| compound | symmetry | functional | lead of parallel spins over the best other order [meV per magnetic atom] |
|---|---|---|---|
| Co5Ni5Ru2O8 | P-1 | ML-r²SCAN | -46 |
| monoclinic Fe2OBr4 | P21/m | ML-r2SCAN+U+rVV10 | -100 |